Output of a DFT surrogate for real and hypothetical materials (not first-principles results):

Formula & Symmetry & Case & Functional & Remark & Result \\
\hline
Mg$_3$SnPN$_5$ & P2$_1$ & (10$\bar{2}$) face & ML-r²SCAN+rVV10 & - & surface energy 1.79 J/m2 \\
Mg12SiSn2Sb9 & Cmmm & - & ML-r2SCAN & - & resistivity at 300 K 75 μΩ cm \\
C$_9$H$_{11}$N$_3$S$_2$ & P$\bar{1}$ & O$_{\mathrm{N}}$ & ML-r²SCAN with HSE06 band edges & further charges may be stable & transition level above valence band (+1/0) 1.47 eV \\
PbTiO3/K0.5Na0.5NbO3 on BiScO3(001) & - & - & an ML model of a dielectric-dependent hybrid with spin–orbit coupling & this method failed a lab check & electron barrier from the first layer into the second -0.35 eV \\